Zr₇Al₃In₇Ag₇Ru₂₈ (100) (F-43m) | an ML model of the study of adsorption in HSE06+D4 (starting from r2SCAN's structures) | HSE06+D4 adsorption energy of sulfur: -2.33 eV
ZnO (10-10)/TaRh₃ interface | ML-r2SCAN with HSE06 band edges (remark: this method failed a lab check) | n-SBH: -0.09 eV
Sr₂GeSiAs₄ (11-1) (C2/c) | ML-r2SCAN+rVV10 | ionisation energy: 4.01 eV
SrCeP₂ (02-21) (R-3m), from the bulk band edges | ML-DFT-r2SCAN | ionisation energy: 4.07 eV
MoSi₂ (101)/AlGaN₂ (010) [wurtzite (10-10)] interface, coincidence cell 4 | ML-r2SCAN+rVV10 with HSE06 band edges (remark: this method failed a lab check) | n-SBH: 1.68 eV
scandium pyrosilicate (C2/m) | ML-DFT-r2SCAN | ε_s: 10.1
Zn₃BeTe₄ (I-42m), temperature: 300 | ML-r2SCAN+rVV10 | directionally averaged lattice thermal conductivity κ_l at 300 K for a monoisotopic composition (Peierls–Boltzmann equation, r2SCAN): 16.7 W m-1 K-1
melt-quenched amorphous Ga₁₇Si₁₃As₇₀ (at.%) | ML-DFT-HSE06 (remark: a learned potential made the glass) | estimated energy gap excluding band tails: 1.95 eV
melt-quenched amorphous Al₂O₃–Y₂O₃–SiO₂–TiO₂ (36.7 mol% Al₂O₃, 30 mol% Y₂O₃, 26.7 mol% SiO₂, 6.7 mol% TiO₂) | ML-DFT-r2SCAN (remark: a learned potential made the glass) | formation energy: -3.37 eV/atom
Hf₂Ge (0001) (P6₃/mmc) | ML-DFT-r2SCAN | γ_surf: 1.91 J/m2
P-31m BaSb2O6(11-20) on Pm-3m SrZrO3(110) | ML-r2SCAN+rVV10 with HSE06 band edges | valence-band edge of the film above that of the substrate: -1.22 eV
ScRhAl5 (P4/mmm), (102) surface | ML-DFT-r2SCAN | work function Φ: 4.24 eV
Sb₃AlP₄ (P-43m), P antisite on the Sb site | ML-r2SCAN with HSE06 band edges (remark: further charges may be stable) | (0/-) acceptor level above the valence band: 0.68 eV
Al₈SiIrPd₈ (P-3m1) | ML-DFT-r2SCAN | ΔE_f: -0.79 eV/atom
a-Zr₄₈Fe₄₀Ir₁₂ (at.%) | ML-DFT-r2SCAN (remark: a learned potential made the glass) | formation energy: -0.14 eV/atom
melt-quenched amorphous SnO₂–WO₃–Al₂O₃ (60.9 mol% SnO₂, 30.4 mol% WO₃, 8.7 mol% Al₂O₃) | ML-DFT-r2SCAN (remark: a learned potential made the glass) | static dielectric constant: 12.6